Estimates for ideal, clean interfaces

Au (100) (Fm-3m)/Pt (100) (Fm-3m) stack; ML-r2SCAN+rVV10; work of separation 3.4 J/m²
YIr2 (100) (Fd-3m)/ZnO (10-10) (P6_3mc) stack; ML-r2SCAN+rVV10 (remark: this method failed a lab check: work of separation); work of separation 2.8 J/m²
F-43m GaAs(111)B on R-3m NaErS2(0001); ML-r2SCAN+rVV10; work of separation 0.8 J/m²
Fm-3m Co2FeAl(100) on I4/mcm Mo2B(211); ML-r2SCAN+rVV10; work of separation 4.5 J/m²
BaCeO3 (001) (Pnma)/HfO2 (110) (Fm-3m) stack; ML-r2SCAN+rVV10; work of separation 2.4 J/m²
InGaAs2 (100) (P-4m2) [zincblende (110)]/LaOCl (001) (P4/nmm) stack; ML-r2SCAN+rVV10; work of separation 0.4 J/m²
Sc3InN (100) (Pm-3m)/NaBr (100) (Fm-3m) stack; ML-r2SCAN+rVV10 (remark: this method failed a lab check: work of separation); work of separation 0.5 J/m²
P4/nmm ZrSiS(001) on I4/mcm Co2B(110); ML-r2SCAN+rVV10; work of separation 2.3 J/m²
Fd-3m Ge(100) on F-43m ErAuSn(110); ML-r2SCAN+rVV10; work of separation 2 J/m²
Ba (110) deposited on Sr2TiO4 (001) (K2NiF4 type); ML-r2SCAN+rVV10 (remark: this method failed a lab check: a work of adhesion's change between two substrates); work of separation 0.7 J/m²
LuPd (110) (Pm-3m)/SnO2 (101) (P4_2/mnm) stack; ML-r2SCAN+rVV10 (remark: this method failed a lab check: work of separation); work of separation 3.5 J/m²
Cr3C (010) (Pnma)/Rh (111) (Fm-3m) stack; ML-r2SCAN+rVV10; work of separation 6.1 J/m²